Estimated by a model fitted to DFT

Q: What does ML-r2SCAN+rVV10 give for YCu5(0001) with a Ti8C5(01-12) overlayer?
A: The work per unit area to separate the interface into two free surfaces is 2.76 J/m^2.

Q: What does ML-r2SCAN+rVV10 give for GaSb(110) with a Mo2B(001) overlayer (remark: this method failed a lab check: work of separation)?
A: The work per unit area to separate the interface into two free surfaces is 2.7 J/m^2.

Task: estimate the ML-r2SCAN+rVV10 result for TaTe2(20-1) with a Tc(10-11) overlayer.
Answer: work per unit area to separate the interface into two free surfaces 1.75 J/m^2

Q: What does ML-r2SCAN+rVV10 give for Sb2Te(0001) with a Ti2AlC(0001) overlayer?
A: The work per unit area to separate the interface into two free surfaces is 2.34 J/m^2.

Q: What does ML-r2SCAN+rVV10 give for Ru2Si(100) with a LiPd(10-10) overlayer?
A: The work per unit area to separate the interface into two free surfaces is 3.71 J/m^2.

Q: What does ML-r2SCAN+rVV10 give for Tl(10-11) with a CrB(010) overlayer?
A: The work per unit area to separate the interface into two free surfaces is 2.13 J/m^2.

Task: estimate the ML-r2SCAN+rVV10 result for Ge4As2Te7(0001) with a MoP(0001) overlayer (remark: this method failed a lab check: work of separation).
Answer: work per unit area to separate the interface into two free surfaces 2.24 J/m^2

Q: What does ML-r2SCAN+rVV10 give for Pm-3m Ti3AlC(110) on R-3m RbLuSe2(10-14) (remark: this method failed a lab check: work of separation)?
A: The work per unit area to separate the interface into two free surfaces is 1.65 J/m^2.

Task: estimate the ML-r2SCAN+rVV10 result for Cu2ZnSiS4(010) with a ThNi2(10-10) overlayer (remark: this method failed a lab check: work of separation).
Answer: work per unit area to separate the interface into two free surfaces 1.61 J/m^2

Q: What does ML-r2SCAN+rVV10 give for TiSi2(021) (Cmcm) with an Ag(110) overlayer?
A: The work per unit area to separate the interface into two free surfaces is 1.96 J/m^2.

Q: What does ML-r2SCAN+rVV10 give for Fm-3m HfC(100) on I4/mmm MoSi2(001)?
A: The work per unit area to separate the interface into two free surfaces is 4.1 J/m^2.

Task: estimate the ML-r2SCAN+rVV10 result for R-3m Ba2NF(10-14) on P-4m2 AlInAs2(100) [zincblende (110)].
Answer: work per unit area to separate the interface into two free surfaces 0.92 J/m^2

Q: What does ML-r2SCAN+rVV10 give for Sr2Nb5O9(001) with a TaB(010) overlayer?
A: The work per unit area to separate the interface into two free surfaces is 2.53 J/m^2.

Q: What does ML-r2SCAN+rVV10 give for F-43m TiPtGe(110) on P-4m2 AlInP2(100) [zincblende (110)]?
A: The work per unit area to separate the interface into two free surfaces is 2.58 J/m^2.

Q: What does ML-r2SCAN+rVV10 give for Fe2B(101) with a TiAl(101) overlayer?
A: The work per unit area to separate the interface into two free surfaces is 4.44 J/m^2.

Task: estimate the ML-r2SCAN+rVV10 result for monoclinic MoO2(10-1) with a Pt(110) overlayer.
Answer: work per unit area to separate the interface into two free surfaces 2.14 J/m^2